Surrogate-model predictions

## KNO$_{3}$(11$\bar{2}$0) on top of Ba$_{2}$SnO$_{4}$(001)
ML-estimated r²SCAN+rVV10 results
W$_{sep}$: 0.38 J m⁻²